According to ML-r2SCAN+rVV10, Au(001) on MoN(0001) (δ-MoN structure) (remark: this method failed a lab check) has an ideal work of separation of 1.9 J m⁻².